Neural-network predictions for known or invented materials (not simulated directly):

Formula & Symmetry & Method & Remark & Result \\
\hline
V3ZnCo4 & P4/mmm & ML-PBEsol & - & electron-phonon resistivity at 300 K 53 micro-ohm cm \\
Fe4P3(1 0 0) surface & C2/m & ML-r2SCAN+rVV10 & - & workfunction 4.9 eV \\
Pt2Cu(0001) surface & P-3m1 & ML-r2SCAN & - & workfunction 5.7 eV \\
Pm-3m CuAu3(111)/I4/mmm PbF4(001) interface & - & ML-r2SCAN+rVV10 with HSE06 band edges & this method failed a lab check & electron Schottky barrier 0.0 eV \\
CoSi2(110)/PdSe2 monolayer & - & ML-r2SCAN+rVV10 & - & work of adhesion W_adh for rigid separation 2.5 J/m² \\
Na13Ge2(1 0 4) surface & P-1 & ML-r2SCAN & - & surface energy 0.3 J/m² \\
LaSc2CuSi2Pt5 & P4mm & ML-r2SCAN & - & predicted Eg 0.0 eV \\
monolayer h-BN on AuAl2(111) & - & ML-r2SCAN+rVV10 with HSE06 band edges & this method failed a lab check & electron Schottky barrier 2.4 eV \\
La3Y3Ga2Po2Se2 & P-1 & ML-vdW-DF3-opt2 & - & predicted Eg 0.0 eV \\
glassy Ga28S72 & - & ML-r2SCAN+D3 & a learned potential made the glass & formation energy -0.4 eV per atom \\
P6_3/mmc AuSn(10-10)/F-43m ZnS(110) interface & - & ML-r2SCAN+rVV10 with HSE06 band edges & this method failed a lab check & electron Schottky barrier 1.6 eV \\
Cd0.25Zn0.75O/GaN on AlN(0001) & - & ML-HSE06 + SOC & this method failed a lab check & ΔEv (first layer relative to the second layer) 0.3 eV \\
amorphous Si56Se44 oxide & - & ML-r2SCAN & a learned potential made the glass & εs 5.5 \\
Hg0.1875Cd0.125Mg0.6875S/Ge0.03125Si0.96875 heterojunction, (001) orientation, at the in-plane lattice constant of Al0.3125Ga0.6875As0.75Sb0.25 & - & ML-HSE06 + SOC & this method failed a lab check & ΔEv (first layer relative to the second layer) -1.7 eV \\
Mg2MnH4 & Cmcm & ML-r2SCAN & - & B0 60 GPa \\
a-HfSiO4/crystalline HfTiC2 interface & - & ML-r2SCAN & a learned potential made the glass & work of adhesion Wad for rigid separation 1.2 J/m² \\